Rough figures, taken from calculations and perturbed at random

* zinc-blende InP in F-43m, vacancy on the In site beside N on the P site: approximate HSE06 (remark: N_P–v_In can rearrange into a lower defect; v_In can rearrange into a lower defect) defect-pair binding energy for N_P(0) + v_In(-3) → N_P–v_In(-3) 0.03 eV
* silicon, nearest-neighbor pair of interstitial N and As substituting for Si: approximate HSE06 stabilization energy of the pair in As_Si(+1) + N_i(-1) → As_Si–N_i(0) 0.85 eV
* tetragonal SrTiO3, La on Sr's site next to Na on Sr's site: approximate HSE06 (remark: sensitive to the host's soft mode; the perfect host can distort, which the reference lacks) binding energy (positive if they attract) (Fermi level at mid-gap) -0.17 eV
* 4H-SiC in P63mc, nearest-neighbour pair of the Al-on-Si substitution and an extra C atom between lattice sites: approximate HSE06 binding energy in the neutral charge state 2.23 eV
* alpha-SnO in P4/nmm, K-on-Sn substitution immediately neighbouring the K-on-Sn substitution: approximate HSE06 binding energy (positive if they attract) (between neutral defects) -0.11 eV
* wurtzite GaN in P63mc, missing Ga atom beside substitutional B on the Ga sublattice: approximate HSE06 (remark: B_Ga–v_Ga can rearrange into a lower defect) binding energy at E_F = mid-gap 0.36 eV
* monoclinic HfO2, S_O-N_i complex: approximate HSE06 (remark: S_O–N_i(+1) can rearrange into a lower defect; S_O–N_i can rearrange into a lower defect; N_i can rearrange into a lower defect; a level of S_O–N_i may be missing) Fermi-level-dependent binding energy at mid-gap 0.12 eV
* rhombohedral LaAlO3, vacancy of Al next to a vacancy of O: approximate HSE06 (remark: the host may rearrange around v_Al–v_O(+2)) binding energy for v_Al(0) + v_O(+2) → v_Al–v_O(+2) 1.53 eV
* bulk 2H-WS2, C substituting for S paired with Re on the W site: approximate HSE06 (remark: the donor level of Re_W is probably too deep) binding energy (positive if they attract) (C_S(-1) + Re_W(0) → C_S–Re_W(-1)) 1.01 eV
* β-Ga2O3, C_O-F_O complex: approximate HSE06 (remark: C_O–F_O(+5) may not be converged) binding energy (positive if they attract) (C_O(+4) + F_O(+1) → C_O–F_O(+5)) -1.07 eV
* h-BN, C at a site normally held by B directly beside C at a site normally held by B: approximate HSE06 binding energy associated with C_B(+1) + C_B(+1) → C_B–C_B(+2) -1.22 eV
* α-quartz SiO2, As_Si-F_i pair: approximate HSE06 (remark: F_i can rearrange into a lower defect) energy lowering upon pairing, As_Si(+1) + F_i(0) → As_Si–F_i(+1) 0.11 eV
* wurtzite AlN in P63mc, lithium on the aluminum site beside carbon in place of one nitrogen atom: approximate HSE06 (remark: C_N–Li_Al can rearrange into a lower defect) binding energy of the complex formed via C_N(0) + Li_Al(-1) → C_N–Li_Al(-1) 1.19 eV
* cuprite (Cu2O), single N atom replacing O as a nearest neighbour of Zn occupying one Cu site: approximate HSE06 binding energy (positive if they attract) (between neutral defects) 1.19 eV
* bixbyite In2O3 in Ia-3, Ge atom occupying an In site paired with a Hf atom occupying an In site: approximate HSE06 binding energy (positive if they attract) (Fermi level at the host's own trapped hole's level) -0.6 eV
* crystalline InGaZnO4, with Ga and Zn ordered in rows, nearest-neighbour configuration of H at an interstitial site and a single Zn atom replacing Ga: approximate HSE06 reaction energy gain for Zn_Ga(-1) + H_i(+1) → Zn_Ga–H_i(0) 1.23 eV